Output of a DFT surrogate for real and hypothetical materials

With ML-r2SCAN with HSE06 band edges, we obtain for a NbRh/InP (100) Schottky junction (remark: this method failed a lab check) an n-SBH of 0.35 eV.
Calculations on TlNa2PO4 (space group P-421c) with ML-r2SCAN+rVV10 yield a formation energy of -2.16 eV atom⁻¹.